Estimates from a network trained on simulations for real and hypothetical materials (not calculations):

[ML-r²SCAN+rVV10 with HSE06 band edges] Ni3S2 (10-11)/MnF2 (100) stack (remark: this method failed a lab check): ΦBn = 2.5 eV
[ML-r2SCAN meta-GGA] Pt3Te4/c-BN (001) metal-semiconductor junction: interface energy E_int = 4.6 J/m^2
[ML-r2SCAN meta-GGA] B12CuIn2Li(010) surface in Cc, No. 9: valence band maximum below the vacuum level = 4.4 eV
[ML-r²SCAN, quasi-harmonic to first order] BeCoRhO4 in P4122: mean linear thermal expansion coefficient at 300 K from r2SCAN = 5 10⁻⁶/K
[ML-HSE06 + spin-orbit coupling] GaAs/In0.75Al0.25P on Si0.25Ge0.75(001) (remark: this method failed a lab check): valence-band offset (GaAs minus In0.75Al0.25P) = 0.5 eV
[ML-r2SCAN meta-GGA] Cu2GaLa2 in P4/mbm, No. 127: bulk modulus B0 = 63 GPa
[ML-r²SCAN+rVV10] Si20.9Al9.5Ca4La2.2O63.4 glass (remark: a learned potential made the glass): per-atom formation energy = -3.1 eV per atom
[ML-r²SCAN+rVV10 with HSE06 band edges] Im-3 IrAs3(110) on Fm-3m Ba2MgWO6(110): valence-band offset (IrAs3 minus Ba2MgWO6) = 3.9 eV
[ML-r²SCAN and r²SCAN+rVV10] O8S2Ti in C2/m, No. 12: static εr = 14
[ML-r²SCAN with HSE06 band edges] Nb2AlC/Si (001) metal-semiconductor junction (remark: this method failed a lab check): ΦBn = 0.3 eV
[ML-r2SCAN meta-GGA] Si16.2Al13.8Mg8.5O61.5 glass (remark: a learned potential made the glass): predicted band gap Eg including band-tail states = 4.3 eV
[ML-r2SCAN meta-GGA] Ti2Mn5Pd6Rh6Au5 in Cmmm: bulk modulus B0 = 175 GPa
[ML-r²SCAN+rVV10] Be2Br3I3Tl2 in Cm, No. 8: average electron effective mass = 0.8 m_e
[ML-r²SCAN+rVV10] Ca3Ti2O7 (100)/Ge (100) junction (remark: this method failed a lab check): work of separation per unit area = 1.1 J/m^2
[ML-r2SCAN meta-GGA] GaNbRh in P-62m, No. 189, neutral V_Ga defect, Ga-rich regime: E_f = 2.5 eV
[ML-r²SCAN+rVV10] Ti5As2Se4 in C2/m, (100) surface: surface formation energy = 0.7 J/m^2
[ML-r²SCAN+rVV10] CoRh3Bi8 in P1, (101) surface: surface formation energy = 0.9 J/m^2
[ML-r²SCAN+rVV10] YSc18Ga7Sb5As7 in P4mm: bulk modulus B0 = 83 GPa
[an ML model of the study of adsorption in HSE06+D4 (starting from r²SCAN's structures)] CdPt(110) surface in Pm-3m, No. 221: ΔE_H* (HSE06+D4) = -0.7 eV
[ML-r2SCAN meta-GGA] Ba2O16Zr7 in R-3, No. 148: average linear thermal expansion coefficient at 300 K = 7 10⁻⁶/K
[ML-r2SCAN meta-GGA] BaBe4O26PbSr6Ti7 in P1, No. 1: mh = 2.2 m_e
[ML-r2SCAN meta-GGA] amorphous SiO2/HfO2 with an oxide layer of 75% Ag and 25% Zr (remark: a learned potential made the glass; this method failed a lab check; the HfO2 is largely crystalline): Vt shift = -0.84 V
[ML-r²SCAN+D3] arsenic-tellurium-sulfur glass (21 at.% As, 61 at.% Te and 18 at.% S) (remark: a learned potential made the glass): ΔE_form = 0.1 eV per atom
[ML-r²SCAN+rVV10] Ti (11-20)/monolayer antimonene: unrelaxed work of separation W_sep = 5.6 J/m^2
[ML-HSE06 hybrid DFT] Ga2S4Sr(010) surface in P21/c, No. 14, from the bulk band edges: valence band maximum below the vacuum level = 6.6 eV
[ML-r2SCAN meta-GGA] amorphous Hf72Al12Zr11Si5 oxide (remark: a learned potential made the glass): low-frequency dielectric constant = 18
[ML-HSE06 + spin-orbit coupling] In0.5Al0.5As0.75P0.25/GaAs0.9375Sb0.0625 on InP(001) (remark: this method failed a lab check): conduction-band offset (GaAs0.9375Sb0.0625 minus In0.5Al0.5As0.75P0.25) = -0.4 eV
[ML-r2SCAN meta-GGA] HfReTa(103) surface in Imma, No. 74: vacuum work function = 4.0 eV
[ML-r2SCAN meta-GGA] CaPd2Si2 in C2, No. 5: shear modulus = 39 GPa
[ML-HSE06 hybrid DFT] Cs2GeS4Zn in Fddd, No. 70: predicted band gap = 3.9 eV
[ML-HSE06 hybrid DFT] LiC6H4O3N·H2O in P21/c, No. 14: predicted band gap = 3.7 eV
[ML-HSE06 + spin-orbit coupling] In0.4375Al0.5625Sb/GaSb on InAs(001) (remark: this method failed a lab check): conduction-band offset (GaSb minus In0.4375Al0.5625Sb) = -0.4 eV